Values estimated by a neural network (not calculations)

ML-r2SCAN+rVV10 gives NaTlCl4 (space group P212121) a predicted bandgap energy of 2.41 eV.

ML-r²SCAN gives CaPd4Sn2 (space group I4/mcm) a predicted bandgap energy of 0.00 eV.

ML-r2SCAN+rVV10 predicts that BaMg2S5 (space group I4/mcm) has a predicted bandgap energy of 1.89 eV.

ML-r2SCAN+rVV10 predicts that GaTi4Ge2AsO16 (space group P-1) has a predicted bandgap energy of 2.39 eV.